For the model, In2O2CN2 gets an ML-estimated fundamental band gap of 2.6 eV.
For comparison, Sc0.25Bi0.75H7C2SO8 has an ML-estimated band gap of 4.4 eV.
# ML-estimated bandgap of TlO: 1.1 eV
ClGeN is characterized by an ML-estimated band-gap energy of 4.2 electron-volts.
The ML-estimated bandgap of Ho0.6Pr0.4Ni0.92Sb is 0.37 eV.
yeah ZnAg2GeS4 has an ML-estimated band gap E_g of 3.5 eV
# room-temperature ML-estimated band gap for Sc6W0.2Mo0.8O12
value = '4.2 eV'
Likewise, CeV2InO8 possesses an ML-estimated band-gap energy of 1.67 electronvolts.